## interface of SrHfO3 with SrZrxHf1−xO3 (x = 0.5), strained to KTa0.5Sb0.5O3 (001)
an ML model of a dielectric-dependent hybrid + spin-orbit coupling results
remark: this method failed a lab check
hole barrier from the first layer into the second: 0.1 eV

## BaBi2O4 [C2/m], C at the Bi position (CBi)
ML-DFT-HSE06 results
remark: further charges may be stable
transition level above valence band (0/-1): 2.5 eV

## CaLa2Rh [P6_3/mmc]
ML-DFT-r2SCAN results
plasma frequency: 2.5 eV

## Zn(0001) on a LiF(001) substrate
ML-r2SCAN+rVV10 results
remark: this method failed a lab check
work of separation: 0.3 J/m²

## CaAgNO4 [Cmcm]
ML-DFT-HSE06 results
electronic permittivity: 3.1

## Cd0.125Zn0.875O/Mg0.125Cd0.125Zn0.75O on AlN(0001)
ML-HSE06 + spin-orbit coupling results
remark: this method failed a lab check
electron barrier from the first layer into the second: 0.2 eV

## ScAl2Sb3O12 [Cmmm]
ML-GW (G0W0 from r2SCAN) results
predicted band gap: 4.7 eV

## K(110) on SiC(10−10) (4H structure)
ML-r2SCAN+rVV10 with HSE06 band edges results
electron barrier: 1.6 eV

## Sr4Ca5Ta3Fe3O21 [C2/c], (111) surface, from the bulk band edges
ML-DFT-r2SCAN results
ionization energy: 4.6 eV

## PrCr3C [P-3m1]
ML-DFT-r2SCAN results
phonon-limited resistivity at 300 K: 71 μΩ cm

## GaAlTe3 [Cc], La at the Te position (LaTe), optimal growth conditions for forming the defect
ML-r2SCAN+rVV10 with HSE06 band edges results
remark: further charges may be stable
formation energy with Fermi level in mid gap: 2.7 eV

## Rb2YThO3N [P21/c]
ML-r2SCAN+rVV10 results
predicted band gap: 2.2 eV

## non-crystalline As14Te86
an ML model of a learned potential results
density: 5.8 g/cm³

## Ti2Mn3Fe [R-3m], neutral Ti vacancy, Ti-rich
ML-DFT-r2SCAN results
formation energy: 3.8 eV

## non-crystalline 69.3SiO2·24.2Ta2O5·6.5La2O3
ML-DFT-r2SCAN results
remark: a learned potential made the glass
predicted gap with tail states: 4.0 eV

## non-crystalline Hf0.66Zr0.25Al0.09O0.782N0.782
ML-r2SCAN+rVV10 results
remark: a learned potential made the glass
Young's modulus: 161 GPa

## BaTiO3(100) (Amm2)/UO3(100) (Pm-3m) interface
ML-r2SCAN+rVV10 results
remark: this method failed a lab check
work of separation: 1.5 J/m²

## NaSr4Ge3 [I4/mcm], (1 1 0)-oriented surface
ML-DFT-r2SCAN results
surface energy: 0.6 J/m2

## Ba8Na3AgAu12 [F-43m], neutral vacancy on the Na sublattice (VNa), Na-rich growth conditions
ML-DFT-r2SCAN results
formation energy: 0.7 eV

## Sr0.5Pb0.5SnO3/Ba0.5Sr0.5Hf0.75Sn0.25O3 on Ba0.5Ca0.5ZrO3(001)
an ML model of a dielectric-dependent hybrid + spin-orbit coupling results
remark: this method failed a lab check
electron barrier from the first layer into the second: 2.4 eV

## non-crystalline Sn38Ge28Te34
ML-r2SCAN+rVV10 results
remark: a learned potential made the glass
density: 5.8 g/cm³

## non-crystalline 69.5ZnO·7Al2O3·13.9SiO2·9.6SnO2
ML-r2SCAN+rVV10 results
remark: a learned potential made the glass
density: 4.9 g/cm³

## non-crystalline Ta8As30Se46S16
an ML model of a learned potential results
density: 4.2 g/cm³

## C2/c SrGa4O7(100) on P42/mmc PtS(101), fit 2
ML-r2SCAN+rVV10 with HSE06 band edges results
valence offset (film less substrate): -1.9 eV